# Estimates from a network trained on simulations for materials that may not exist

When GaAs/Al0.9375Ga0.0625P0.625Sb0.375 (substrate: GaAs(001)) is calculated with ML-HSE06 + SOC (remark: this method failed a lab check), the conduction-band offset (Al0.9375Ga0.0625P0.625Sb0.375 minus GaAs) is -0.03 eV.